ML-r²SCAN gives SrRuSi (#166) a C13 of 13 GPa.
ML-r2SCAN+rVV10 gives Ge16H26N2O7 (P1) a C13 of 10 GPa.
ML-r²SCAN gives NaHf2N3 (#70) a C13 of 86 GPa.
ML-r2SCAN+U gives YCr(BO3)2 (#148) a C13 of 118 GPa.
ML-r2SCAN+U gives Cr3Ni3Nb2O16 (P1) a C13 of 77 GPa.
ML-r²SCAN gives Ta3Sb(AsO4)6 (#146) a C13 of 32 GPa.
ML-r²SCAN predicts that HfRhRuGa (#119) has a C13 of 156 GPa.
ML-r²SCAN gives TiPd4Au3 (#139) a C13 of 151 GPa.
ML-r²SCAN predicts that La3SmW4N12 (#160) has a C13 of 104 GPa.
ML-r²SCAN predicts that Ba3CaPt2O9 (#164) has a C13 of 86 GPa.
ML-r2SCAN+U predicts that Sr3MgNb3CrO14 (#164) has a C13 of 93 GPa.
ML-r²SCAN gives Mg2Ti2GaPd14Pt3 (#8) a C13 of 134 GPa.
ML-r²SCAN predicts that Sr2Ga6Re3AsW (P-3m1) has a C13 of 54 GPa.
ML-r²SCAN gives BaSr6 (#2) a C13 of 5 GPa.
ML-r²SCAN gives YAuZn2 (#63) a C13 of 84 GPa.
ML-r²SCAN predicts that Bi4Co3Ga (#25) has a C13 of 32 GPa.